# Predictions of a model fitted to DFT for known or invented materials (not simulated directly)

With ML-r2SCAN+rVV10, we obtain for K7Ir2Au3Br16Cl4 (P2_1, #4) a predicted electronic band gap of 0.99 eV.